## amorphous germanium-tellurium-sulfur (32 at.% Ge, 32 at.% Te and 36 at.% S)
ML-r²SCAN results
remark: a learned potential made the glass
static dielectric constant: 14

## amorphous SiO2/HfO2 with an oxide layer of 75% Ti and 25% Lu
ML-r²SCAN results
remark: a learned potential made the glass; this method failed a lab check; the HfO2 is largely crystalline
V_th shift: -0.06 V

## AgAu2TaSe4 (P-42m), (001) surface
ML-r²SCAN+rVV10 results
valence band maximum below the vacuum level: 4.3 eV

## trigonal K2Al2Sb2O7 (No. 164)
ML-r²SCAN results
electronic contribution to the dielectric constant: 3.0